Surrogate-model predictions

ML-HSE06 predicts that Sr on Zr's site next to a vacancy of Zr in monoclinic ZrO2 (space group P21/c) has a pair binding energy (Fermi level at the conduction band minimum, positive = bound) of -0.84 eV. ML-HSE06 predicts that interstitial C next to interstitial Na in zinc-blende GaAs (space group F-43m) (remark: shallow levels aren't counted) has an acceptor ionization energy (0/−1) of 1.34 eV. estimated HSE06 predicts that a complex of N-site Te and an interstitial Ni atom in AlN (remark: shallow levels aren't counted) has a charge-state transition level (+3/+2) referenced to the VBM of 0.66 eV. estimated HSE06 predicts that interstitial Fe diffusion in ZnSe (neutral charge state) has a migration barrier of 0.54 eV. estimated HSE06 predicts that a complex of a vacancy on the Hf sublattice and the O self-interstitial in monoclinic HfO2 has a pair binding energy (V_Hf (q = -4) + O_i (q = 0) → (V_Hf-O_i) (q = -4), positive = bound) of 1.27 eV. surrogate r²SCAN gives vacancy-assisted diffusion of substitutional N on Pt sites in Pt a migration barrier of 0.96 eV. surrogate HSE06 predicts that N on Ge's site next to a vacancy of Si in zinc-blende SiGe (space group F-43m) (an ordered alloy) has a pair binding energy (Fermi level in the middle of the gap, positive = bound) of 1.72 eV. estimated HSE06 gives a complex of N-site F and the N self-interstitial in GaN a pair binding energy (F_N (q = +2) + N_i (q = -1) → (F_N-N_i) (q = +1), positive = bound) of 3.03 eV. ML-HSE06 gives a complex of C-site B and C-site Sb in 4H-SiC a pair binding energy (Fermi level at the conduction band minimum, positive = bound) of 0.63 eV. ML-predicted HSE06 gives a complex of Pd at a substitutional site and an interstitial Ni atom in Si a pair binding energy (Pd_Si (q = 0) + Ni_i (q = 0) → (Pd_Si-Ni_i) (q = 0), positive = bound) of 0.5 eV. ML-estimated HSE06 predicts that a complex of the Zn self-interstitial and the Zn self-interstitial in ZnO has a pair binding energy (Zn_i (q = +2) + Zn_i (q = +2) → (Zn_i-Zn_i) (q = +4), positive = bound) of -1.61 eV. ML-estimated HSE06 predicts that a complex of Ga-site Hf and Ga-site Ni in monoclinic Ga2O3 has a pair binding energy (Hf_Ga (q = +1) + Ni_Ga (q = 0) → (Hf_Ga-Ni_Ga) (q = +1), positive = bound) of 0.01 eV. ML-predicted HSE06 gives Al on C's site next to Ca on C's site in C (space group Fd-3m) (remark: shallow levels aren't counted) a charge-state transition level (+1/0) referenced to the VBM of 1.63 eV. ML-estimated HSE06 gives a complex of Zr-site C and Zr-site Ti in monoclinic ZrHfO4 (space group Pc) (ordered alloy) (remark: shallow levels aren't counted) an acceptor ionization energy (0/−1) of 3.93 eV. ML-predicted HSE06 predicts that a complex of an interstitial Li atom and the O self-interstitial in α-Al2O3 has a pair binding energy (neutral pair from neutral constituents, positive = bound) of 4.4 eV. ML-HSE06 gives a complex of In-site La and a vacancy on the O sublattice in bixbyite In2O3 (space group Ia-3) a pair binding energy (Fermi level at the host's own trapped hole's level, positive = bound) of -0.14 eV. ML-predicted HSE06 gives a complex of Zn-site Be and Zn-site W in cubic ZnS (remark: shallow levels aren't counted) a charge-state transition level (+1/0) referenced to the VBM of 2.09 eV. surrogate HSE06 gives a complex of S-site F and Mo-site Sr in molybdenite (MoS2) (space group P6_3/mmc) (remark: shallow levels aren't counted) a charge-state transition level (−1/−2) under the CBM of 0.06 eV. surrogate r²SCAN predicts that vacancy-assisted diffusion of substitutional Sn on Si sites in C54 TiSi2 has a migration barrier of 1.06 eV. estimated r²SCAN gives interstitial W diffusion in ordered zinc-blende GaInAs2 (1+ charge state) a migration barrier of 0.81 eV. estimated HSE06 gives a complex of Si-site Sn and a vacancy on the Si sublattice in β-Si3N4 a pair binding energy (Sn_Si (q = 0) + V_Si (q = -1) → (Sn_Si-V_Si) (q = -1), positive = bound) of 0.82 eV. ML-HSE06 gives a complex of an interstitial Li atom and an interstitial Ni atom in 2H-WSe2 (space group P6_3/mmc) a pair binding energy (Li_i (q = +1) + Ni_i (q = +1) → (Li_i-Ni_i) (q = +2), positive = bound) of -0.48 eV. ML-HSE06 predicts that a complex of Si-site As and an interstitial Li atom in α-quartz SiO2 (space group P3_221) (remark: shallow levels aren't counted) has a donor ionization energy (+1/0) of 4.93 eV. ML-estimated HSE06 gives Cd on Ga's site next to Re on Ga's site in zinc-blende GaP (space group F-43m) a pair binding energy (Fermi level at the valence band maximum, positive = bound) of 0.73 eV. estimated HSE06 predicts that a complex of Al-site Mo and an interstitial H atom in AlAs (remark: shallow levels aren't counted) has an acceptor ionization energy (0/−1) of 1.66 eV. estimated HSE06 gives Hf on W's site next to N on S's site in 2H-WS2 (space group P63/mmc) a pair binding energy (Hf_W (q = -1) + N_S (q = 0) → (Hf_W-N_S) (q = -1), positive = bound) of 0.56 eV. ML-HSE06 predicts that a complex of F at a substitutional site and Sb at a substitutional site in Ge has a pair binding energy (Fermi level at the valence band maximum, positive = bound) of 0.45 eV. ML-predicted HSE06 predicts that a complex of an interstitial C atom and an interstitial Cu atom in alpha-quartz GeO2 (space group P3_121) (remark: shallow levels aren't counted) has a donor ionization energy (+1/0) of 1.45 eV. ML-predicted HSE06 gives a complex of N-site F and B-site Si in h-BN (space group P6_3/mmc) a pair binding energy (Fermi level in the middle of the gap, positive = bound) of 2.53 eV. ML-predicted HSE06 gives a complex of N-site C and an interstitial Fe atom in sinoite (Si2N2O) a pair binding energy (neutral pair from neutral constituents, positive = bound) of 2.4 eV. surrogate HSE06 predicts that Mg on In's site next to interstitial O in zinc-blende InP (space group F-43m) has a pair binding energy (Mg_In (q = -1) + O_i (q = 0) → (Mg_In-O_i) (q = -1), positive = bound) of 0.32 eV. ML-estimated HSE06 predicts that Ga on Ti's site next to interstitial Cl in rutile TiO2 (space group P42/mnm) (remark: shallow levels aren't counted) has a charge-state transition level (+1/0) referenced to the VBM of 0.43 eV.